Q: What does ML-r2SCAN+rVV10 give for Sb0.44Te0.07Se0.49 glass (remark: a learned potential made the glass)?
A: The E is 19.8 GPa.